The numbers that follow are not calculations or measurements: all are machine-learned estimates of what the specified method would give. Some random noise has been added.

Going by estimated HSE06, the neutral binding energy (referenced to the two isolated neutral defects, positive if pairing is favoured) for one C atom in an interstitial position with an interstitial Ti atom as its nearest neighbour in germanium should be 2.0 eV.
We report the estimated HSE06 interstitial trapping energy (energy before capture minus energy after, neutral charge states throughout) for Al at an interstitial site held at the NV complex in germanium as about 5.6 eV.
For reference, the estimated HSE06 pair stabilization energy (energy saved by combining two neutral defects into a neutral complex) for the 1NN complex of the Cl interstitial with Cl substituting for Si in Si is 2.90 eV.
Result for an interstitial Sc atom next to interstitial Mn in SiGe (F-43m), estimated HSE06 level, pair stabilization energy (energy saved by combining two neutral defects into a neutral complex): 1.2 eV.
The estimated HSE06 functional places the binding energy of the added interstitial for Cr at an interstitial site trapped by a vacancy decorated with two As on adjacent substitutional sites in germanium (remark: all defects neutral) at 2.9 eV.
Entry for a monovacancy with one Te and three As substituted in its first shell in germanium (remark: all defects neutral): estimated HSE06 total vacancy-dopant binding energy = 7.0 eV.
At the estimated HSE06 level, the attachment energy (one extra neutral interstitial joining a neutral cluster, positive if bound) for an extra Ti atom between lattice sites held at a complex of one vacancy and one Se on adjoining lattice sites in Ge is 2.61 eV.
Note on Si (Fd-3m) with the Ge_Si substitutional defect sitting right next to Sr on a host lattice site: neutral binding energy (referenced to the two isolated neutral defects, positive if pairing is favoured) with estimated HSE06 is 0.2 eV.
